Surrogate-model predictions

With surrogate r2SCAN+rVV10, we obtain for the Sb₂Te(0001)/TiAl(001) interface a work of separation of 2.8 J/m².

With surrogate r2SCAN+rVV10, we obtain for Cmcm YSi(001) on P63/mmc Sr(10-11) a work of separation of 1.3 J/m².

Calculations on the CoSn₂(110)/MgMoO₄(110) interface with surrogate r2SCAN+rVV10 (remark: this method failed a lab check: work of separation) yield a work of separation of 0.4 J/m².

With surrogate r2SCAN+rVV10, we obtain for the NaCl(100)/Si₃Ge(110) [diamond structure (100)] interface a work of separation of 0.3 J/m².

Calculations on the Hf₃Te₂(001)/ThNiSn(110) interface with surrogate r2SCAN+rVV10 (remark: this method failed a lab check: work of separation) yield a work of separation of 0.8 J/m².

Calculations on the BaNb₄O₆(001)/InTe(100) interface with surrogate r2SCAN+rVV10 yield a work of separation of 1.2 J/m².

Calculations on P213 CoSi(100) on P42/mnm CrO2(101) with surrogate r2SCAN+rVV10 yield a work of separation of 2.2 J/m².

Calculations on the GdScO₃(001)/SrF₂(110) interface with surrogate r2SCAN+rVV10 yield a work of separation of 1.2 J/m².

Calculations on the cubic ZnS(110)/ZrSe₂(0001) interface with surrogate r2SCAN+rVV10 yield a work of separation of 0.2 J/m².

With surrogate r2SCAN+rVV10, we obtain for the AgCd₂GaS₄(100)/Ba₂ZnAs₂(010) interface a work of separation of 1.1 J/m².

Calculations on the PtSn₂(110)/Sr₃BiN(110) interface with surrogate r2SCAN+rVV10 (remark: this method failed a lab check: work of separation) yield a work of separation of 0.9 J/m².

Calculations on the Gd₂BiO₂(001)/PtS(101) interface with surrogate r2SCAN+rVV10 (remark: this method failed a lab check: work of separation) yield a work of separation of 3 J/m².